Machine-learning estimates, not calculations

Interstitial Mn in the first coordination shell of the Zr_Al substitutional defect in wurtzite AlN was studied in ML-predicted HSE06 (remark: shallow levels aren't counted), where its energy of the 0/-1 transition above the valence band top equals 5.04 eV.

Within ML-HSE06, a complex of a Hf_Al substitution and a Te_O substitution in theta-Al2O3 (remark: shallow levels aren't counted) is found to have a 0/-1 charge-state transition energy above the VBM of 5.42 eV.

Within ML-predicted HSE06, arsenic at a silicon site next to substitutional nitrogen on the silicon sublattice in 4H-SiC (space group P63mc) (remark: shallow levels aren't counted) is found to have a ε(+2/+1) − E_V of 1.39 eV.

Within ML-predicted HSE06, interstitial Mn adjacent to Y on the Hf sublattice in baddeleyite-type HfO2 is found to have a binding energy (attraction positive) for Y_Hf(-1) + Mn_i(+3) → Y_Hf–Mn_i(+2) of 0.96 eV.

The Br_O-V_O pair carrying total charge +3 in β-Ga2O3 was studied in ML-predicted HSE06, where its hopping barrier for long-range diffusion equals 2.45 eV.

The 0 state of the N interstitial in CdTe (zinc-blende) was studied in ML-r2SCAN, where its migration energy equals 0.77 eV.

Within estimated r2SCAN, P_In bound to a nearest-neighbour In vacancy, q = -1 in In2O3 (bixbyite) is found to have a long-range migration barrier of 2.92 eV.

A substitutional vanadium atom neighboring interstitial C in diamond (C) was studied in estimated HSE (remark: shallow levels aren't counted), where its transition level above valence band (0/-1) equals 3.38 eV.

Within estimated HSE06, a complex of a C_O substitution and a vacant oxygen site in rock-salt MgO is found to have a pair binding energy for a Fermi level at the conduction band's bottom of 0.31 eV.

The 0 state of the Ag interstitial in ZrO2 (tetragonal) was studied in ML-HSE06, where its activation energy for migration equals 0.93 eV.

Within ML-estimated HSE06, the nearest-neighbour configuration of a single Sc atom replacing Hf and the Si-on-Zr substitution in Hf0.5Zr0.5O2 in hafnia's polar orthorhombic form, with Hf and Zr in alternate (001) planes is found to have a Fermi-level-dependent binding energy at the conduction band's bottom of -0.13 eV.

Within estimated HSE06, interstitial Fe next to interstitial O in α-quartz SiO2 (remark: shallow levels aren't counted) is found to have an energy of the 0/-1 transition above the valence band top of 4.67 eV.

W on the In sublattice with Ta occupying one Ga site as its nearest neighbour in InGaZnO4 (space group P2/m) (an ordered alloy) was studied in ML-HSE06, where its binding energy associated with Ta_Ga(+2) + W_In(+3) → Ta_Ga–W_In(+5) equals -1.37 eV.